Surrogate-model predictions

| compound | method | remark | result |
|---|---|---|---|
| TiN(001) on LaPO4(001) (monazite structure) | ML-estimated r²SCAN+rVV10 | this method failed a lab check: a work of adhesion's change between two substrates | interfacial cleavage energy 0.88 J m⁻² |
| tetragonal Ti₂N(110) deposited on rhombohedral Pt₃Te₄(0001) | ML-estimated r²SCAN+rVV10 | - | work of separation (WoS) 2.63 J m⁻² |
| I41md TaAs(001) on Fm-3m Co2MnSi(111) | ML-estimated r²SCAN+rVV10 | - | work of separation (WoS) 4.93 J m⁻² |
| P63/mmc WSe2(0001) on R-3m RbSmO2(10-14) | ML-estimated r²SCAN+rVV10 | - | work of separation (WoS) 0.42 J m⁻² |